# Output of a DFT surrogate

ML-r²SCAN predicts that a-Ga0.72Bi0.28Ox (remark: a learned potential made the glass) has a static dielectric constant of 15. ML-r2SCAN+rVV10 gives a CeSbSe3(001) slab in P2/m, no. 10 a VBM depth below vacuum of 4.9 eV.